Estimates for ideal, clean interfaces

I4/mmm WSi2(001) on R-3m B6As(10-11) was studied in ML-estimated r²SCAN+rVV10 (remark: this method failed a lab check: work of separation), where its work of separation equals 3.1 J/m².
titanium hydride (112) on top of HfIr3(100) was studied in ML-estimated r²SCAN+rVV10, where its work of separation equals 4 J/m².
Within ML-estimated r²SCAN+rVV10, I4/mmm In(110) on Pnnm CrB4(101) is found to have a work of separation of 1.8 J/m².
nickel subsulfide (21-31) on top of thorium diselenide (101) was studied in ML-estimated r²SCAN+rVV10 (remark: this method failed a lab check: work of separation), where its work of separation equals 0.5 J/m².
Within ML-estimated r²SCAN+rVV10, Pm-3m TlBr(110) on I41/a SrZnF4(001) is found to have a work of separation of 0.5 J/m².
hafnium diboride (10-11) on top of lead(111) was studied in ML-estimated r²SCAN+rVV10, where its work of separation equals 1.7 J/m².
Within ML-estimated r²SCAN+rVV10, ruthenium monosilicide (100) on top of magnesium fluoride (100) is found to have a work of separation of 0.6 J/m².
the beryllium aluminate (101) (olivine structure)–silver(001) interface was studied in ML-estimated r²SCAN+rVV10 (remark: this method failed a lab check: a work of adhesion's change between two substrates), where its work of separation equals 0.8 J/m².